{"compound": "Al", "space_group": "P63/mmc", "system": "dilute limit of Fe doping", "method": "ML-r2SCAN meta-GGA", "heat of solution from its element [eV]": -0.31}
{"compound": "Ru3PdCo3ZrHf4", "space_group": "P-4m2", "method": "ML-r2SCAN meta-GGA", "plasma frequency [eV]": 3.52}
{"compound": "IrMn2Ba3O9", "space_group": "R3m", "method": "ML-r2SCAN+U and HSE06", "electronic permittivity": 5.51}
{"compound": "LaP2O2N3", "space_group": "P21/c", "system": "(10-2) surface", "method": "ML-r2SCAN meta-GGA", "surface energy [J/m2]": 1.15}